Estimated by a model fitted to DFT

1. R-3m Bi(0001) on P4/nmm TmOI(001): ML-r²SCAN+rVV10 (remark: this method failed a lab check: work of separation) work of separation 0.3 J/m2
2. ZrB2(0001)/MgCl2(0001) junction: ML-r²SCAN+rVV10 (remark: this method failed a lab check: work of separation) work of separation 0.24 J/m2
3. rhombohedral MoS2(0001)/K3P(10-10) junction: ML-r²SCAN+rVV10 work of separation 0.46 J/m2
4. NbAs(001)/TlInTe2(110) junction: ML-r²SCAN+rVV10 (remark: this method failed a lab check: work of separation) work of separation 2.44 J/m2
5. Fd-3m Si(110) on P63mc ZnO(11-20): ML-r²SCAN+rVV10 work of separation 2.28 J/m2
6. I4/m Hf5Te4(110) on Fd-3m NdPt2(110): ML-r²SCAN+rVV10 work of separation 1.98 J/m2
7. Rh(110)/BaCu4S3(010) junction: ML-r²SCAN+rVV10 (remark: this method failed a lab check: work of separation) work of separation 1.81 J/m2
8. P4/mbm YB4(100) on P42/mnm ZnF2(100): ML-r²SCAN+rVV10 (remark: this method failed a lab check: work of separation) work of separation 1.23 J/m2
9. TaC(100)/SrNb4O6(001) junction: ML-r²SCAN+rVV10 work of separation 1.25 J/m2
10. LiCl(100)/Ag2BaSnS4(001) junction: ML-r²SCAN+rVV10 work of separation 0.31 J/m2
11. P63/mmc Cd(10-11) on P4/mmm Ba2Nb5O9(001): ML-r²SCAN+rVV10 work of separation 0.99 J/m2
12. In(101) bonded to B-terminated Ta2B(001) (CuAl2 structure): ML-r²SCAN+rVV10 (remark: this method has passed no lab check, and failed one on pairs that react) work of separation 2.11 J/m2
13. Pd3Te2(021)/Re(10-10) junction: ML-r²SCAN+rVV10 work of separation 3.13 J/m2
14. tetragonal MoO2(101)/hexagonal CuAlO2(11-20) junction: ML-r²SCAN+rVV10 (remark: this method failed a lab check: work of separation) work of separation 1.89 J/m2
15. I4/m Nb5Te4(110) on C2/c SnNb2O6(100): ML-r²SCAN+rVV10 (remark: this method failed a lab check: work of separation) work of separation 0.46 J/m2
16. YbIn(110)/HfB2(11-20) junction: ML-r²SCAN+rVV10 work of separation 2.82 J/m2
17. Pnma Pd3B(001) on F-43m GaP(110): ML-r²SCAN+rVV10 (remark: this method failed a lab check: work of separation) work of separation 1.96 J/m2
18. Y(0001) bonded to YVO4(100) (zircon structure): ML-r²SCAN+rVV10 (remark: this method failed a lab check: a work of adhesion's change between two substrates) work of separation 2.29 J/m2
19. SiGe(110)/ScPtSb(110) junction: ML-r²SCAN+rVV10 work of separation 1.97 J/m2
20. TaP(103)/In(001) junction: ML-r²SCAN+rVV10 work of separation 1.3 J/m2
21. WSi2(110)/Tb2O2Te(103) junction: ML-r²SCAN+rVV10 (remark: this method failed a lab check: work of separation) work of separation 1.49 J/m2
22. W2C(010)/CaAg(010) junction: ML-r²SCAN+rVV10 work of separation 2.39 J/m2
23. Cmcm Sr2Ta2O7(010) on Fm-3m Mg2Si(110): ML-r²SCAN+rVV10 work of separation 0.66 J/m2
24. LaMg(100)/orthorhombic SrZrO3(010) junction: ML-r²SCAN+rVV10 (remark: this method failed a lab check: work of separation) work of separation 2.25 J/m2